Values estimated by a neural network for possibly hypothetical materials (not calculations).

With ML-HSE06, we obtain for the MgWF6(01-12) surface (R-3) (from the bulk band edges) an ionization potential of 7.18 eV.
Calculations on Zr10ScIn3C3 (P-6m2) with ML-r2SCAN yield a resistivity at 300 K of 53 μΩ cm.